NaBeAs (P63/mmc), (0001) surface by ML-r2SCAN+rVV10 -> surface formation energy 0.75 J m⁻²
orthorhombic Na2SbO(OH)5 (Cmmm) by ML-r2SCAN meta-GGA -> ε∞ (r2SCAN) 2.56
Ge3N4 (10-10) deposited on ZnAs (001) by ML-r2SCAN+rVV10 (remark: this method failed a lab check) -> ideal work of separation (W_sep) 1.61 J m⁻²
TaCoRuRh (Pmmm) by ML-r2SCAN meta-GGA -> estimated band gap 0.00 eV